lanthanum yttrium tin telluride (La6YSnTe8) in R3 was studied in ML-r2SCAN+rVV10, where its plasma energy ħω_p equals 2.68 eV. Within ML-r2SCAN, scandium gallium hafnium oxide (ScGaHfO5) in P21/c is found to have an estimated bandgap of 4.59 eV. PtSe2 monolayer/CoSi2(111) was studied in ML-r2SCAN+rVV10, where its work of separation without relaxation equals 0.71 J/m^2. Within ML-r2SCAN, Ag3W on amorphous HfSiO4 (remark: a learned potential made the glass) is found to have an ideal work of separation with unrelaxed surfaces of 0.37 J/m^2. Within ML-r2SCAN with HSE06 band edges, Si(111) contacted by PtZn (remark: this method failed a lab check) is found to have an electron barrier height of 0.69 eV. Within ML-PBEsol + SOC, Si3Ir2Pd in Cmcm is found to have a resistivity ρ at 300 K of 26.1 micro-ohm cm. melt-quenched amorphous W–Co–Si (56 at.% W, 37 at.% Co and 7 at.% Si) was studied in ML-r2SCAN (remark: a learned potential made the glass), where its volumetric mass density equals 15.42 g cm⁻³. Sn(100) bonded to rock salt-type LiF(110) was studied in ML-r2SCAN+rVV10 with HSE06 band edges, where its electron barrier height equals 6.11 eV.